Rough figures, taken from calculations and perturbed at random

Q: What does approximate HSE06 give for the La monovacancy and Sr substituting for La side by side in rhombohedral perovskite LaAlO3 (remark: Sr_La–v_La(+1) has rearranged away from the named sites; the host may rearrange around Sr_La–v_La(+1); a lower state of Sr_La–v_La(+1) may be missing)?
A: The fixed-charge binding energy for Sr_La(0) + v_La(+1) → Sr_La–v_La(+1) is 1.24 eV.